Ti₁₀CrSe₄P (space group #97)
functional: ML-r2SCAN
largest magnetic moment from the spin density integrated over an atomic sphere: 2.08 μB

RbCoCrSe3 (space group P21/m)
functional: ML-r2SCAN+rVV10
largest magnetic moment from the spin density integrated over an atomic sphere: 2.79 μB

Be₂AlV₇Bi₁₄Ru₉ (space group #1)
functional: ML-r2SCAN
largest magnetic moment from the spin density integrated over an atomic sphere: 1.39 μB

BaCu₃Sn₄Bi₂O₁₅ (space group #204)
functional: ML-r2SCAN+U
largest magnetic moment from the spin density integrated over an atomic sphere: 0.71 μB

iron bismuth rhodium oxide (FeBiRh₂O₆) (space group #31)
functional: ML-r2SCAN+U
largest magnetic moment from the spin density integrated over an atomic sphere: 3.82 μB

nickel rhodium chloride (Ni₆RhCl₁₁) (space group #1)
functional: ML-r2SCAN+U
largest magnetic moment from the spin density integrated over an atomic sphere: 1.65 μB

chromium vanadium sulfide (CrV₅S) (space group #123)
functional: ML-r2SCAN
largest magnetic moment from the spin density integrated over an atomic sphere: 1.30 μB

chromium palladium antimonide (CrPd₉Sb₂) (space group #123)
functional: ML-r2SCAN
largest magnetic moment from the spin density integrated over an atomic sphere: 3.59 μB

V-Rh-Cu compound V₂RhCu (space group #123)
functional: ML-r2SCAN
largest magnetic moment from the spin density integrated over an atomic sphere: 1.00 μB

SrCu₂(GaO₃)₂ (space group #121)
functional: ML-r2SCAN+U
largest magnetic moment from the spin density integrated over an atomic sphere: 0.68 μB

calcium uranium oxide (CaU₃O₁₀) (space group #2)
functional: ML-r2SCAN+U
largest magnetic moment from the spin density integrated over an atomic sphere: 0.88 μB

V2NiPd9 (space group P4/mmm)
functional: ML-r2SCAN
largest magnetic moment from the spin density integrated over an atomic sphere: 1.64 μB

U-Pd-Au compound UPd₄Au (space group #10)
functional: ML-r2SCAN
largest magnetic moment from the spin density integrated over an atomic sphere: 1.92 μB

zirconium manganese antimonide (ZrMnSb) (space group #62)
functional: ML-r2SCAN
largest magnetic moment from the spin density integrated over an atomic sphere: 3.56 μB

strontium zirconium vanadium oxide (Sr₃Zr₂VO₉) (space group #12)
functional: ML-r2SCAN+U
largest magnetic moment from the spin density integrated over an atomic sphere: 0.78 μB

V₄SiPN₂ (space group #139)
functional: ML-r2SCAN
largest magnetic moment from the spin density integrated over an atomic sphere: 0.97 μB

Y-Fe-Ru-Ir compound YFeRuIr₂ (space group #119)
functional: ML-r2SCAN
largest magnetic moment from the spin density integrated over an atomic sphere: 3.13 μB

Mn-Mg compound MnMg₄ (space group #15)
functional: ML-r2SCAN
largest magnetic moment from the spin density integrated over an atomic sphere: 3.85 μB

Na3Cu2Co3C3 (space group P-62m)
functional: ML-r2SCAN
largest magnetic moment from the spin density integrated over an atomic sphere: 1.14 μB

Co-Mo-Rh-W compound Co₂MoRh₄W (space group #2)
functional: ML-r2SCAN
largest magnetic moment from the spin density integrated over an atomic sphere: 1.80 μB

Cu₃(SeO₃)₂I₂ (space group #12)
functional: ML-r2SCAN+U+rVV10
largest magnetic moment from the spin density integrated over an atomic sphere: 0.61 μB

Ti-Ir-Al compound Ti₂Ir₃Al (space group #65)
functional: ML-r2SCAN
largest magnetic moment from the spin density integrated over an atomic sphere: 0.50 μB

Ti-Co-Ag compound Ti₂Co₂Ag (space group #127)
functional: ML-r2SCAN
largest magnetic moment from the spin density integrated over an atomic sphere: 0.97 μB

protactinium iridium platinum silicide (Pa₂IrPt₃Si₄) (space group #187)
functional: ML-r2SCAN
largest magnetic moment from the spin density integrated over an atomic sphere: 0.81 μB

nickel indium niobium oxide (Ni₂InNbO₆) (space group #146)
functional: ML-r2SCAN+U
largest magnetic moment from the spin density integrated over an atomic sphere: 1.68 μB

Fe-Zn-Au compound FeZnAu₂ (space group #12)
functional: ML-r2SCAN
largest magnetic moment from the spin density integrated over an atomic sphere: 3.15 μB

Ti₁₂Mn₁₅Zn₄Rh₄Au₅ (space group #123)
functional: ML-r2SCAN
largest magnetic moment from the spin density integrated over an atomic sphere: 3.66 μB

Hf-Mn-Rh-Ir compound HfMnRhIr (space group #8)
functional: ML-r2SCAN
largest magnetic moment from the spin density integrated over an atomic sphere: 4.03 μB

MnAlZn₄Cr₆S₁₆ (space group #139)
functional: ML-r2SCAN+rVV10
largest magnetic moment from the spin density integrated over an atomic sphere: 3.82 μB

rubidium neptunium oxide (Rb₃Np₂O₇) (space group #2)
functional: ML-r2SCAN+U
largest magnetic moment from the spin density integrated over an atomic sphere: 1.23 μB

calcium nickel platinum silicide (Ca₂NiPt₃Si₄) (space group #115)
functional: ML-r2SCAN
largest magnetic moment from the spin density integrated over an atomic sphere: 0.37 μB

manganese tin titanium telluride (MnSnTiTe₃) (space group #11)
functional: ML-r2SCAN+rVV10
largest magnetic moment from the spin density integrated over an atomic sphere: 4.09 μB